Surrogate-model predictions

baddeleyite-type HfO2, Sn-on-Hf substitution as a nearest neighbour of C occupying one Hf site | ML-estimated HSE06 | fixed-charge binding energy for C_Hf(0) + Sn_Hf(0) → C_Hf–Sn_Hf(0) 0.41 eV
SiC, W interstitial in the +4 charge state, 3C | ML-estimated r2SCAN | long-range migration barrier 2.7 eV